A fitted model's guesses for possibly hypothetical materials:

crystal, symmetry, method, result
Ni2PdPt2, R-3m, ML-DFT-r2SCAN, interband ε2 (2 eV) 19.6
Ta2WLa6, C2/m, ML-r²SCAN+rVV10, mean interband ε2 from 800 to 2500 nm 50.2